{"formula": "F4InZn", "sg": "P-1, triclinic", "xc": "ML-hybrid DFT (HSE06)", "estimated band gap [eV]": 3.31}
{"formula": "Ga6SnZr", "sg": "P4/mmm, tetragonal", "xc": "ML-hybrid DFT (HSE06)", "estimated band gap [eV]": 0.00}